Task: estimate the ML-r2SCAN result for the (20-1) face of Na2Be11VGa12N (No. 8).
Answer: E_surf 0.87 J/m²

Q: What does ML-r2SCAN give for the (001) face of Ba2FeZn2N2 (No. 64)?
A: The E_surf is 0.63 J/m².

Q: What does ML-r²SCAN+rVV10 give for the (010) face of LiNdBi (No. 62)?
A: The E_surf is 0.92 J/m².

Task: estimate the ML-r2SCAN result for the (30-2) face of Tb3BiO6 (No. 14).
Answer: E_surf 0.89 J/m²

Task: estimate the ML-r2SCAN result for the (101) surface of NdAlInSbTe6 (P-1).
Answer: E_surf 0.16 J/m²

Q: What does ML-r2SCAN give for the (11-20) face of Hf3AsN3 (No. 160)?
A: The E_surf is 1.60 J/m².

Task: estimate the ML-r²SCAN+rVV10 result for the (100) face of Tl2Se3 (No. 14).
Answer: E_surf 0.27 J/m²

Task: estimate the ML-r²SCAN+rVV10 result for the (001) face of NaPb3Cl7 (No. 63).
Answer: E_surf 0.28 J/m²